Estimates, from a fitted model

Bi$_4$Ir$_3$S$_{12}$ -> ML-estimated static dielectric constant: 28.8